Estimated by a model fitted to DFT

Task: estimate the estimated r2SCAN result for the oxygen–vacancy pair moving on the carbon sublattice in 4H-silicon carbide (q = -2).
Answer: migration barrier 3.76 eV

Q: What does ML-predicted r2SCAN give for Ni_i diffusion in polar orthorhombic hafnium oxide (q = +3)?
A: The migration barrier is 2.8 eV.

Task: estimate the ML-estimated HSE06 result for Ge_i diffusion in ZnO (zinc oxide) (q = 0).
Answer: migration barrier 0.83 eV

Task: estimate the ML-estimated HSE06 result for Ru_i diffusion in AlN (aluminum nitride) (q = 0).
Answer: migration barrier 1.57 eV

Task: estimate the ML-estimated HSE06 result for Mo_i diffusion in orthorhombic disilicon dinitride oxide (q = 0).
Answer: migration barrier 0.81 eV

Task: estimate the ML-HSE06 result for B_i diffusion in MgO (magnesium oxide) (q = +1).
Answer: migration barrier 2.01 eV

Q: What does ML-estimated r2SCAN give for Cd_i diffusion in hexagonal lanthanum oxide (q = +2)?
A: The migration barrier is 0.74 eV.

Q: What does ML-predicted r2SCAN give for the yttrium–vacancy pair moving on the titanium sublattice in rutile titanium dioxide (q = -5)?
A: The migration barrier is 1.99 eV.